Learned estimates of DFT results for real and hypothetical materials (not simulated directly).

We ran ML-r2SCAN+rVV10 on a-GeO2-SrO-SiO2 (39 mol% SrO and 7 mol% SiO2, balance GeO2) (remark: a learned potential made the glass) and found that its elastic modulus is 60 GPa.